Surrogate-model predictions:

| formula | space group | method | effective mass of electrons [mₑ] |
|---|---|---|---|
| Hf1 O24 Pa4 Sc3 Si3 Y1 | P-31c | ML-r²SCAN | 27 |
| P3 Ru1 | P-1 | ML-r²SCAN | 0.7 |
| As3 Cd1 F21 Ni2 | P2₁/c | ML-r2SCAN+rVV10 | 1.5 |
| H30C14N5Cl3O5 | P63/m | ML-r2SCAN+rVV10 | 7 |
| La2MgZnTe5 | Cmc21 | ML-r²SCAN | 0.6 |
| Hf6 Mg1 O18 Pt4 | P2₁/c | ML-r2SCAN+U | 2.5 |
| Ac2 H5 La3 O10 | C2 | ML-HSE06 with spin-orbit coupling where it matters, over all directions | 0.9 |
| F7 Ga1 Zr1 | Pnma | ML-r²SCAN | 5 |
| K5 O2 S1 V1 | P4/mmm | ML-r2SCAN+rVV10 | 1.2 |
| Cs3CuPa2Se6 | C2/m | ML-r2SCAN+rVV10 | 15 |
| Bi2 Cu1 O4 | C2/m | ML-r2SCAN+rVV10 | 2.5 |
| Ca1 O6 Sr2 W1 | C2/m | ML-r²SCAN | 1.0 |
| O8 Si2 Tl3 | Pnnm | ML-r²SCAN | 0.7 |
| I2 In1 O14 V3 | P2 | ML-r²SCAN | 4 |
| VC₄O₄·6H₂O | P2₁/c | ML-r2SCAN+U+rVV10 | 6 |
| K1 Ni1 P1 S4 | I4/mmm | ML-r2SCAN+rVV10 | 1.2 |
| Sr4SnTe5 | P-3m1 | ML-r2SCAN+rVV10 | 0.4 |
| Fr1 Rb1 Sb3 | Fmmm | ML-HSE06 with spin-orbit coupling where it matters, over all directions | 0.4 |
| CaCd₂Br₆·8H₂O | P2₁2₁2 | ML-r2SCAN+rVV10 | 0.4 |
| Au1 Cl1 Cs2 | Cmcm | ML-r2SCAN+rVV10 | 0.5 |
| Ba2 O2 Sb2 Se3 | C2/c | ML-r2SCAN+rVV10 | 0.4 |
| C₂₆H₂₀N₂S₆ | P-1 | ML-r2SCAN+rVV10 | 4 |
| BaSrAg4Ge2F16 | Cmmm | ML-r²SCAN | 0.6 |
| Nd2 O7 Sc2 Sr1 | I4/mmm | ML-r²SCAN | 0.8 |
| Al2 Ba1 Cl14 Ga2 Rb2 | P-1 | ML-r2SCAN+rVV10 | 1.6 |
| Bi1 Cl1 O2 Sr1 | I4mm | ML-r2SCAN+rVV10 | 0.4 |
| F16 Fe2 Mn1 Rb1 Sn4 | P-1 | ML-r2SCAN+U | 1.3 |
| Y3Ga5SnO14 | P321 | ML-r²SCAN | 0.4 |
| O8 P2 Sr3 | R-3m | ML-HSE06 with spin-orbit coupling where it matters, over all directions | 0.5 |
| C₁₀H₁₃FO₂ | P2₁ | ML-r2SCAN+rVV10 | 7 |
| Ga1 O3 Tl1 | Pnma | ML-r²SCAN | 0.16 |
| Cs2 P2 Sn1 | Ibam | ML-r2SCAN+rVV10 | 1.1 |